Machine-learning estimates for real and hypothetical materials (not calculations).

formula	symmetry	functional	result
Sr2AlTaO6	Fm-3m	ML-r2SCAN+rVV10	predicted electronic band gap 4.18 eV
tetragonal Co₅Zn₂SiB₂	P4/mbm, tetragonal	ML-r2SCAN	enthalpy of formation -0.21 eV/atom